compound  space group  functional  wavelength (dip in reflectance) [nm]
rhombohedral Sr₂Al₁₁ZnNi₄  R3, rhombohedral  ML-DFT (r2SCAN)  619
La3GdAg4Sn4Ir8  I-4m2  ML-DFT (r2SCAN)  493
tetragonal ScBeAlGe₂  I4̄m2, tetragonal  ML-DFT (r2SCAN)  496
monoclinic YAsC  C2/m, monoclinic  ML-DFT (r2SCAN)  480
trigonal Rh₂Ga₂Y  P3̄m1, trigonal  ML-DFT (r2SCAN)  536
hexagonal Sc₃Mg₃PtCuSr  P6̄, hexagonal  ML-DFT (r2SCAN)  454
tetragonal Zr₁₅Ge₂Bi₃Sb₅  P4/mmm, tetragonal  ML-DFT (r2SCAN)  445
orthorhombic Li₂Th₂Sn₅Sb₁₀  Pma2, orthorhombic  ML-DFT (r2SCAN)  499
rhombohedral Nb₇SnBi₂C₃  R3, rhombohedral  ML-DFT (r2SCAN)  460
Ra6In2NF  Fm-3m  ML-r²SCAN+rVV10  473
monoclinic Y₇Sc₁₅Ga₂₂Cu₂  C2/c, monoclinic  ML-DFT (r2SCAN)  467
monoclinic La₂In₄Cu₆GeMo₂  C2/m, monoclinic  ML-r²SCAN+rVV10  523